Note: every value here is a machine-learned estimate of the named method's result; none was calculated or measured. Some random noise has been added.

For Si-site Na paired with Si-site Zr in zinc-blende Si0.5Ge0.5 (F-43m, ordered alloy), ML-HSE06 gives the E_bind (neutral defects, energy released on pairing) as 2.5 eV.
Turning to a vacancy of Sr next to interstitial F in tetragonal SrTiO3 (I4/mcm), the ML-HSE06 E$_{b}$ (neutral pair from neutral constituents, energy cost of separating the pair) amounts to 1.0 eV.
As for an overlayer of Nb(110) on Zr-terminated CaZrO₃(010) with phosphorus impurities at 5.5e14 cm⁻² at the buried interface (remark: not checked against measurements), the relaxed work of adhesion with ML-r²SCAN comes out at 0.4 J m⁻².
The ML-r²SCAN prediction for the interface segregation energy of interstitial iron where NbCr₂ (relaxed from COD 1524739) meets Si(100) (remark: an idealized interface) is about -3.1 eV.
Based on ML-HSE06, the binding energy Eb (isolated defects minus complex) for neutral pair from neutral constituents for Ca on W's site next to interstitial H in 2H-WSe2 (P63/mmc) is estimated at 1.3 eV.
For the E_bind for neutral pair from neutral constituents (positive = bound) for the Sc-Te pair (Sc_{i}–Te_{O}) in anatase (TiO2), the ML-HSE06 value is 0.2 eV.
The ML-r²SCAN number for the minimum segregation energy (interface minus semiconductor interior, at the most favourable site) of the bismuth-on-Si substitution at an interface site in the PtGe/Si(111) stack (remark: an idealized interface) is about -0.7 eV.
In this work, the work of separation after relaxation for Ir(111) on Na₂O(111) with a sheet density of 7.7e14 sulfur atoms per cm² trapped beneath the film (remark: not checked against measurements) at the ML-r²SCAN level is 0.4 J m⁻².
This section concerns Sn(100) on PtSi(210) with carbon at a dose of 2.8e14 cm^-2 trapped beneath the film (remark: not checked against measurements), whose relaxed work of separation (impurity left on the energetically preferred surface) in ML-r²SCAN is 1.5 J m⁻².
If ML-HSE06 is used for Ag on Si's site next to Fe on Si's site in zinc-blende SiGe (F-43m, an ordered alloy), the resulting binding energy E_b (neutral defects, energy cost of separating the pair) is 0.5 eV.
System: one lithium atom in an interstitial position at the buried interface of Hf (hcp)-covered SiGe(100) (remark: an idealized interface); functional: ML-r²SCAN; interfacial segregation energy: -0.5 eV.
Q: What is the ML-r²SCAN relaxed work of separation (cost per unit area of detaching the film, with the impurity on the more favourable face) for Ni(111) bonded to α-silicon nitride-structured Si₃N₄(0001) with boron at 11.6 atoms per nm² in between (remark: not checked against measurements)? A: 1.8 J m⁻².
ML-r²SCAN predicts the segregation energy (negative when the best interface site is more stable than a site inside the semiconductor) for hydrogen at an interstitial site at the junction of Nb₂Se₃ and Si(110) (remark: an idealized interface) to be about -1.5 eV.
System: a pair made of a Ge-site vacancy and a Pt-on-Ge substitution in zincblende SiGe (F-43m, No. 216, atomically ordered alloy); functional: ML-HSE06; complex binding energy (neutral pair from neutral constituents, positive = bound): about 1.6 eV.
The value we adopt for the ML-r²SCAN energy of segregation (dopant at the optimal interface site minus dopant in the semiconductor) of a-Nb₀.₉Ti₀.₁O₂.₄₅ on SiGe(100) with the Nb_i defect at the interface (remark: an idealized interface; a learned potential made the glass) is -2.3 eV.
What does ML-HSE06 give for the neutral binding energy (referenced to the two isolated neutral defects, positive if pairing is favoured) of the nearest-neighbour pair of one phosphorus atom in place of a host Te atom and tungsten at a site normally held by Te in monolayer MoTe₂? 1.09 eV.
ML-HSE06 predicts the neutral-interstitial binding energy for the sulfur interstitial attached to the C3V complex in diamond-cubic Ge (Fd-3m) to be 3.5 eV.
The entry for OsB₂(110) coated with Tl(0001), with 6.7e14 chlorine atoms per square centimetre at the boundary (remark: this method has passed no lab check, and failed one on pairs that react) records the ML-r2SCAN+rVV10 relaxed work of separation (impurity left on the energetically preferred surface) as 0.4 J m⁻².
